Estimates for ideal, clean interfaces

P63/mmc Cr2AlC(0001) on Fm-3m CaF2(110) / surrogate r²SCAN+rVV10 (remark: this method failed a lab check: work of separation) / work of separation: 0.64 J/m²
rhombohedral CdCN2(11-20) on orthorhombic CaSnO3(001) / surrogate r²SCAN+rVV10 / work of separation: 1.3 J/m²
Sn-terminated CaSnO3(010)–Mo(110) interface / surrogate r²SCAN+rVV10 (remark: this method failed a lab check: a work of adhesion's change between two substrates) / work of separation: 3.09 J/m²
rhombohedral BaSiF6(10-10) on cubic Cs2PtCl6(100) / surrogate r²SCAN+rVV10 / work of separation: 0.36 J/m²
monoclinic ZrTe3(001) on hexagonal LaSeF(10-10) / surrogate r²SCAN+rVV10 (remark: this method failed a lab check: work of separation) / work of separation: 0.24 J/m²
Fm-3m Al(111) on I4mm Pb2ZrTiO6(110) [perovskite (100)] / surrogate r²SCAN+rVV10 (remark: this method failed a lab check: work of separation) / work of separation: 1.19 J/m²
cubic NbC(100) on tetragonal Cu2CdSiTe4(001) / surrogate r²SCAN+rVV10 (remark: this method failed a lab check: work of separation) / work of separation: 1.01 J/m²
orthorhombic HfGe2(021) on cubic Co(110) / surrogate r²SCAN+rVV10 / work of separation: 3.27 J/m²
orthorhombic BaZnF4(010) on hexagonal SrCuAs(10-10) / surrogate r²SCAN+rVV10 / work of separation: 0.43 J/m²
monoclinic Nb2Se3(10-1) on cubic Ge(111) / surrogate r²SCAN+rVV10 (remark: this method failed a lab check: work of separation) / work of separation: 0.89 J/m²
Fm-3m NbN(100) on Cmcm InI(010) / surrogate r²SCAN+rVV10 (remark: this method failed a lab check: work of separation) / work of separation: 0.71 J/m²
Fm-3m BaSe(100) on F-43m BP(110) / surrogate r²SCAN+rVV10 / work of separation: 0.53 J/m²